A fitted model's guesses.

| Formula | Theory | Remark | Result |
|---|---|---|---|
| amorphous SiO2/HfO2 with an oxide layer of 75% Ga and 25% Lu | ML-r²SCAN | a learned potential made the glass; this method failed a lab check; the HfO2 is largely crystalline | shift in threshold voltage 0.026 V |
| amorphous 91.9HfO$_{2}$-8.1P$_{2}$O$_{5}$ (mol%) | ML-r²SCAN | a learned potential made the glass | dielectric constant κ (static) 15.6 |